Surrogate-model predictions

hexagonal NbSi2(10-11)/rhombohedral GaF3(01-12) stack
functional: ML-predicted r2SCAN+rVV10
remark: this method failed a lab check: work of separation
work of separation: 0.97 J/m²

Al(111)/YTaO4(010)
functional: ML-predicted r2SCAN+rVV10
remark: this method failed a lab check: a work of adhesion's change between two substrates
work of separation: 0.83 J/m²

cubic LaPt2(110)/TiSi2(021) [Cmcm] stack
functional: ML-predicted r2SCAN+rVV10
work of separation: 3.19 J/m²

tetragonal LaOF(100)/tetragonal Ba2SnO4(001) stack
functional: ML-predicted r2SCAN+rVV10
work of separation: 0.63 J/m²